| Formula | Symmetry | System | Method | Dissolution energy from the elemental solute [eV] |
|---|---|---|---|---|
| Pt | Fm-3m | dilute Sc solute | ML-r²SCAN | -4.37 |